Compound & Symmetry & System & Method & Remark & Result \\
\hline
BiVO4 & C2 & interstitial H & an ML model of the study of a defect (r2SCAN, against HSE06's band edges) & further charges may be stable & E_f(defect) at EF = (EV + EC)/2 for the most favorable chemical potentials 0.0 eV \\
orthorhombic TiNa2O3 & No. 29 & oxygen self-interstitial (O_{i}), in the growth that favours it most & ML-r2SCAN with HSE06 band edges & further charges may be stable & E_form (EF at midgap) 1.6 eV \\
trigonal ordered Mg0.5Zn0.5O & No. 156 & aluminum on the magnesium site (AlMg), in the growth that favours it most & ML-r2SCAN with HSE06 band edges & further charges may be stable & E_form (EF at midgap) -1.0 eV \\
monoclinic ordered BeGeAs1.5P0.5 & No. 5 & oxygen on the arsenic site (OAs), in the growth that favours it most & ML-r2SCAN with HSE06 band edges & further charges may be stable & E_form (EF at midgap) 3.7 eV \\
orthorhombic bismuth thiophosphate (BiPS4) & No. 73 & europium on the bismuth site (EuBi), in the growth that favours it most & ML-r2SCAN+rVV10 with HSE06 band edges & further charges may be stable & E_form (EF at midgap) 0.2 eV \\
monoclinic GaIn2Cu3Se6 & No. 5 & bismuth on the selenium site (BiSe), in the growth that favours it most & ML-r2SCAN with HSE06 band edges & further charges may be stable & E_form (EF at midgap) 1.4 eV \\
monoclinic Ga2SrGe2O8 & No. 14 & lithium on the strontium site (LiSr), in the growth that favours it most & ML-r2SCAN with HSE06 band edges & further charges may be stable & E_form (EF at midgap) 2.1 eV \\
hexagonal SrP4O11 & No. 182 & oxygen-site vacancy (VO), in the growth that favours it most & ML-r2SCAN with HSE06 band edges & further charges may be stable & E_form (EF at midgap) 1.2 eV \\
orthorhombic BeCdS2 & No. 33 & aluminum on the cadmium site (AlCd) & an ML model of the study of a defect (r2SCAN, against HSE06's band edges) & further charges may be stable & E_f(defect) at EF = (EV + EC)/2 for the most favorable chemical potentials -0.1 eV \\
BaAgScSe3 & P21/m & Sr on Ag's site, in the growth that favours it most & ML-r2SCAN+rVV10 with HSE06 band edges & further charges may be stable & E_form (EF at midgap) 2.9 eV \\
orthorhombic Zn3MgGeS6 & No. 31 & magnesium-site vacancy (VMg), in the growth that favours it most & ML-r2SCAN+rVV10 with HSE06 band edges & further charges may be stable & E_form (EF at midgap) 1.4 eV \\
CdIn2SiAs4 & I-42m & Se on As's site, in the growth that favours it most & ML-r2SCAN with HSE06 band edges & further charges may be stable & E_form (EF at midgap) 0.2 eV \\
GaBO3 & R-3c & O vacancy, in the growth that favours it most & ML-r2SCAN with HSE06 band edges & further charges may be stable & E_form (EF at midgap) 2.1 eV \\
tetragonal MnY2BaS5 & No. 140 & sulfur-site vacancy (VS), in the growth that favours it most & ML-r2SCAN+rVV10 with HSE06 band edges & further charges may be stable & E_form (EF at midgap) 0.5 eV \\
tetragonal zinc thiogallate (ZnGa2S4) & No. 82 & phosphorus on the sulfur site (PS) & an ML model of the study of a defect (r2SCAN, against HSE06's band edges) & further charges may be stable & E_f(defect) at EF = (EV + EC)/2 for the most favorable chemical potentials 1.2 eV \\
tetragonal MgNa2SiS4 & No. 121 & sulfur self-interstitial (S_{i}), in the growth that favours it most & ML-r2SCAN+rVV10 with HSE06 band edges & further charges may be stable & E_form (EF at midgap) 1.1 eV \\
tetragonal BiLiS2 & No. 141 & tin on the bismuth site (SnBi), in the growth that favours it most & ML-r2SCAN with HSE06 band edges & further charges may be stable & E_form (EF at midgap) 0.3 eV \\
cubic NbAlSrBaO6 & No. 216 & scandium interstitial defect (Sc_{i}) & an ML model of the study of a defect (r2SCAN, against HSE06's band edges) & further charges may be stable & E_f(defect) at EF = (EV + EC)/2 for the most favorable chemical potentials 2.3 eV \\
GaAgTe2 & P212121 & Ga on Ag's site, in the growth that favours it most & ML-r2SCAN with HSE06 band edges & further charges may be stable & E_form (EF at midgap) 1.1 eV \\
SiAs4Se8 & F-43m & O on As's site, in the growth that favours it most & ML-r2SCAN+rVV10 with HSE06 band edges & further charges may be stable & E_form (EF at midgap) 1.8 eV \\
ZnGeAsP & Cc & interstitial H, in the growth that favours it most & ML-r2SCAN with HSE06 band edges & further charges may be stable & E_form (EF at midgap) 1.8 eV \\
monoclinic InZnGeP3 & No. 8 & phosphorus-site vacancy (VP), in the growth that favours it most & ML-r2SCAN+rVV10 with HSE06 band edges & further charges may be stable & E_form (EF at midgap) 1.5 eV \\
monoclinic ordered AgAlSe0.5S1.5 & No. 5 & magnesium on the aluminum site (MgAl), in the growth that favours it most & ML-r2SCAN with HSE06 band edges & further charges may be stable & E_form (EF at midgap) 0.4 eV \\
tetragonal Be2SrN2 & No. 140 & silicon on the nitrogen site (SiN), in the growth that favours it most & ML-r2SCAN with HSE06 band edges & further charges may be stable & E_form (EF at midgap) 4.4 eV \\
BaNb2O4 & Pbcm & O vacancy, in the growth that favours it most & ML-r2SCAN with HSE06 band edges & further charges may be stable & E_form (EF at midgap) 1.1 eV \\
monoclinic ZnEr11Pr3S22 & No. 11 & hydrogen interstitial defect (H_{i}), in the growth that favours it most & ML-r2SCAN with HSE06 band edges & further charges may be stable & E_form (EF at midgap) 0.8 eV \\
orthorhombic TaMg2N3 & No. 36 & carbon on the nitrogen site (CN), in the growth that favours it most & ML-r2SCAN with HSE06 band edges & further charges may be stable & E_form (EF at midgap) 1.6 eV \\
hexagonal AuZn3N3 & No. 194 & zinc self-interstitial (Zn_{i}), in the growth that favours it most & ML-r2SCAN with HSE06 band edges & further charges may be stable & E_form (EF at midgap) 1.9 eV \\
monoclinic zinc tungstate & - & fluorine on the oxygen site (FO), in the growth that favours it most & ML-r2SCAN with HSE06 band edges & further charges may be stable & E_form (EF at midgap) -0.7 eV \\
Si4ON4H2 & Cmc21 & La on N's site, in the growth that favours it most & ML-r2SCAN with HSE06 band edges & further charges may be stable & E_form (EF at midgap) 5.8 eV \\
In4As3P & Pmm2 & Si on As's site, in the growth that favours it most & ML-r2SCAN+rVV10 with HSE06 band edges & further charges may be stable & E_form (EF at midgap) 1.0 eV \\
monoclinic titanium pyroarsenate (TiAs2O7) & No. 15 & chlorine on the oxygen site (ClO), in the growth that favours it most & ML-r2SCAN with HSE06 band edges & further charges may be stable & E_form (EF at midgap) 1.3 eV \\